C14H15N3OS (space group P21) was studied in ML-r2SCAN+rVV10, where its distance to the next valence band equals 0.002 eV.
Within ML-r2SCAN, rhombohedral CsRb2AgBr4 (space group R-3) is found to have a distance to the next valence band of 0.002 eV.
monoclinic BaSiBi8WO19 (space group Cm) was studied in ML-r2SCAN, where its distance to the next valence band equals 0.061 eV.
monoclinic CsSiGeAs3 (space group C2/m) was studied in ML-r2SCAN+rVV10, where its distance to the next valence band equals 0.116 eV.
tetragonal LiAsTeO6 (space group P-42_1m) was studied in ML-r2SCAN+rVV10, where its distance to the next valence band equals 0.041 eV.
AgAs10 (space group P-1) was studied in ML-r2SCAN+rVV10, where its distance to the next valence band equals 0.250 eV.
CClF3 (space group Cmce) was studied in ML-r2SCAN+rVV10, where its distance to the next valence band equals 0.001 eV.
Within ML-r2SCAN+rVV10, monoclinic Ca3Ce2ZrP6 (space group C2/m) is found to have a distance to the next valence band of 0.000 eV.
Within ML-r2SCAN+rVV10, C7H8O2Se2 (space group P-1) is found to have a distance to the next valence band of 0.130 eV.
Within ML-r2SCAN+rVV10, orthorhombic TlLuZnSe3 (space group Cmcm) is found to have a distance to the next valence band of 0.169 eV.
monoclinic C10H2K4O8 (space group P2_1/c) was studied in ML-r2SCAN+rVV10, where its distance to the next valence band equals 0.001 eV.
triclinic Si20H11ClN2O3 (space group P-1) was studied in ML-r2SCAN+rVV10, where its distance to the next valence band equals 0.025 eV.